Estimates, from a fitted model

# ML-estimated Debye temperature [K]
Nd<sub>0.61</sub>Gd<sub>0.39</sub>O<sub>1.925</sub> (neodymium gadolinium oxide) | 386
Tm-Lu-In compound Tm<sub>11</sub>Lu<sub>4</sub>In<sub>9</sub> | 189
ZrTaTiVSi | 338
Ca2P3Au | 307
SmMn<sub>11</sub>F (samarium manganese fluoride) | 393
Sr-Y-Hf-Bi compound Sr<sub>5</sub>Y<sub>3.96</sub>Hf<sub>0.04</sub>Bi<sub>5</sub> | 197
SmSb12S4 | 210
ScPO (P-62m) | 522
Nb3O6Sb | 423
Zn<sub>3</sub>PtN (zinc platinum nitride) | 268
KEu(NiAs)<sub>4</sub> | 220
Mg<sub>2</sub>I (magnesium iodide) (P4/nmm) | 215
Ga<sub>4</sub>Ge (gallium germanide) | 271
Ca<sub>5</sub>CeP<sub>3</sub> (calcium cerium phosphide) | 310
V<sub>2</sub>AlB (vanadium aluminum boride) | 704
Zn-Co compound Zn<sub>0.3</sub>Co<sub>0.7</sub> | 392
SrKSb (strontium potassium antimonide) | 201
YPd0.9In0.1As2 | 279
Sm2HgS4 | 213
Ca<sub>3</sub>Ta<sub>2</sub>NiO<sub>9</sub> (calcium tantalum nickel oxide) | 493
LaSr0.3Ba0.7NiO4 | 362
Mn-Sn-Pd compound Mn<sub>2</sub>SnPd | 242
CaBaGe<sub>3</sub> (calcium barium germanide) | 253
ScGe<sub>6</sub> (scandium germanide) | 349